Estimates for ideal, clean interfaces

cubic HfW2(100)/orthorhombic Sr3As4(110) stack by estimated r2SCAN+rVV10 (remark: this method failed a lab check: work of separation) => work of separation 2.9 J m-2
cubic NdPt2(110)/cubic NiAl(110) stack by estimated r2SCAN+rVV10 => work of separation 3 J m-2
Fd-3m YIr2(110) on P63/mmc NiSb(0001) by estimated r2SCAN+rVV10 => work of separation 3.8 J m-2
Pm-3n Mo3Ga(100) on R-3m NaHF2(01-12) by estimated r2SCAN+rVV10 (remark: this method failed a lab check: work of separation) => work of separation 0.9 J m-2
cubic ScAl3(110)/tetragonal NbAs(103) stack by estimated r2SCAN+rVV10 => work of separation 2.2 J m-2
hexagonal YSi2(11-20)/tetragonal MoSi2(110) stack by estimated r2SCAN+rVV10 => work of separation 2.5 J m-2
cubic YRh2(100)/hexagonal Zr(0001) stack by estimated r2SCAN+rVV10 => work of separation 4.1 J m-2
tetragonal WSi2(110)/tetragonal CuBS2(101) stack by estimated r2SCAN+rVV10 (remark: this method failed a lab check: work of separation) => work of separation 1.8 J m-2
tetragonal Pt2Si(101)/cubic Fe3Si(111) stack by estimated r2SCAN+rVV10 => work of separation 4.4 J m-2
rhombohedral RbHoSe2(11-20)/orthorhombic SrSi6N8(010) stack by estimated r2SCAN+rVV10 => work of separation 1 J m-2
tetragonal Nb5Te4(110)/orthorhombic ZnAs(010) stack by estimated r2SCAN+rVV10 (remark: this method failed a lab check: work of separation) => work of separation 0.7 J m-2
cubic Li(100)/hexagonal VP(10-10) stack by estimated r2SCAN+rVV10 => work of separation 2 J m-2
orthorhombic TiB(101)/hexagonal Co(10-10) stack by estimated r2SCAN+rVV10 => work of separation 4.2 J m-2
cubic Nb3Te(110)/tetragonal Hf5Te4(100) stack by estimated r2SCAN+rVV10 => work of separation 2.6 J m-2
cubic YbHg(100)/cubic VTc(111) stack by estimated r2SCAN+rVV10 => work of separation 2.9 J m-2
cubic TiNiSn(110)/monoclinic ScTaO4(110) stack by estimated r2SCAN+rVV10 => work of separation 1.3 J m-2
cubic V3Ge(110)/orthorhombic LaRh(010) stack by estimated r2SCAN+rVV10 => work of separation 2.8 J m-2
trigonal HfS2(0001)/SnSe(010) [Cmcm] stack by estimated r2SCAN+rVV10 => work of separation 0.4 J m-2
R-3m Ti8C5(0001) on Fm-3m Co2FeAl(111) by estimated r2SCAN+rVV10 => work of separation 4.8 J m-2
CrB-type TaB(111)–Ir(001) interface by estimated r2SCAN+rVV10 (remark: this method has passed no lab check, and failed one on pairs that react) => work of separation 6.2 J m-2
P-3m1 Ta2C(10-10) on P63/mcm Zr5Si3(10-11) by estimated r2SCAN+rVV10 => work of separation 4.5 J m-2
tetragonal PaAs2(001)/hexagonal MnTe(10-10) stack by estimated r2SCAN+rVV10 (remark: this method failed a lab check: work of separation) => work of separation 0.7 J m-2
rhombohedral PtCoO2(01-12)/tetragonal CuGaSe2(110) stack by estimated r2SCAN+rVV10 (remark: this method failed a lab check: work of separation) => work of separation 0.8 J m-2
cubic SrMg(110)/hexagonal TaB2(10-11) stack by estimated r2SCAN+rVV10 => work of separation 1.9 J m-2